Machine-learning estimates, not calculations

{"formula": "tetragonal BiOF(001) with an orthorhombic perovskite YScO3(100) overlayer", "xc": "surrogate r²SCAN+rVV10", "work of separation [J/m²]": 1.11}
{"formula": "hexagonal Sc5Ge3(10-11) with a tetragonal NbAs(101) overlayer", "xc": "surrogate r²SCAN+rVV10", "work of separation [J/m²]": 2.22}
{"formula": "monoclinic As2Te3(001) with a L12 NbRh3(100) overlayer", "xc": "surrogate r²SCAN+rVV10", "remark": "this method failed a lab check: work of separation", "work of separation [J/m²]": 3.24}
{"formula": "P4/mmm SrNb4O6(001) on Pm-3m TmMg(100)", "xc": "surrogate r²SCAN+rVV10", "work of separation [J/m²]": 2.39}
{"formula": "tetragonal Bi2O2Se(103) with a hexagonal YSF(10-10) overlayer", "xc": "surrogate r²SCAN+rVV10", "work of separation [J/m²]": 0.51}
{"formula": "Pm-3m LaZn(110) on P4/nmm ThOTe(001)", "xc": "surrogate r²SCAN+rVV10", "remark": "this method failed a lab check: work of separation", "work of separation [J/m²]": 1.01}
{"formula": "cubic NiAl(110) with a cubic Laves phase PrMg2(110) overlayer", "xc": "surrogate r²SCAN+rVV10", "work of separation [J/m²]": 2.43}
{"formula": "orthorhombic SrHfO3(101) with a tetragonal TiAl(001) overlayer", "xc": "surrogate r²SCAN+rVV10", "remark": "this method failed a lab check: work of separation", "work of separation [J/m²]": 2.7}
{"formula": "rhombohedral MgB9N(0001) with a hexagonal Mg(0001) overlayer", "xc": "surrogate r²SCAN+rVV10", "remark": "this method failed a lab check: work of separation", "work of separation [J/m²]": 1.38}
{"formula": "cubic KCl(100) with a body-centered cubic W(111) overlayer", "xc": "surrogate r²SCAN+rVV10", "remark": "this method failed a lab check: work of separation", "work of separation [J/m²]": 0.53}
{"formula": "Pnma PtGe(001) on Pm-3m HoHg(100)", "xc": "surrogate r²SCAN+rVV10", "work of separation [J/m²]": 3.42}
{"formula": "rhombohedral RbTbS2(10-14) with an orthorhombic CaBr2(100) overlayer", "xc": "surrogate r²SCAN+rVV10", "work of separation [J/m²]": 0.3}
{"formula": "Cmc21 Cs2Se3(010) on R-3m NaInSe2(10-14)", "xc": "surrogate r²SCAN+rVV10", "work of separation [J/m²]": 0.31}
{"formula": "L12 TmIn3(100) with a tetragonal NbP(103) overlayer", "xc": "surrogate r²SCAN+rVV10", "work of separation [J/m²]": 2.15}
{"formula": "ζ-Fe2N-type V2C(010) with an orthorhombic SrSn(010) overlayer", "xc": "surrogate r²SCAN+rVV10", "work of separation [J/m²]": 1.99}
{"formula": "Pnma Co2Si(101) on P63/mmc YSF(0001)", "xc": "surrogate r²SCAN+rVV10", "remark": "this method failed a lab check: work of separation", "work of separation [J/m²]": 0.94}
{"formula": "hexagonal WC(11-20) with a hexagonal MoN(11-20) overlayer", "xc": "surrogate r²SCAN+rVV10", "work of separation [J/m²]": 5.74}
{"formula": "body-centered cubic Ta(110) with a cubic YZn(110) overlayer", "xc": "surrogate r²SCAN+rVV10", "work of separation [J/m²]": 3.24}
{"formula": "monoclinic HfS3(001) with a tetragonal La2O2Te(103) overlayer", "xc": "surrogate r²SCAN+rVV10", "work of separation [J/m²]": 0.47}
{"formula": "cubic SrTiO3(100) with a palmierite-type Sr3V2O8(01-12) overlayer", "xc": "surrogate r²SCAN+rVV10", "work of separation [J/m²]": 1.25}
{"formula": "cubic Ca(100) with an anti-ThCr2Si2-type La2BiO2(101) overlayer", "xc": "surrogate r²SCAN+rVV10", "work of separation [J/m²]": 1.78}
{"formula": "cubic TmAu(100) with a hexagonal Co(0001) overlayer", "xc": "surrogate r²SCAN+rVV10", "work of separation [J/m²]": 3.49}
{"formula": "face-centered cubic Pt(110) with a face-centered cubic Pd(100) overlayer", "xc": "surrogate r²SCAN+rVV10", "work of separation [J/m²]": 3.58}
{"formula": "Pm-3n V3Ge(100) on Pm-3m BaSnO3(100)", "xc": "surrogate r²SCAN+rVV10", "remark": "this method failed a lab check: work of separation", "work of separation [J/m²]": 2.76}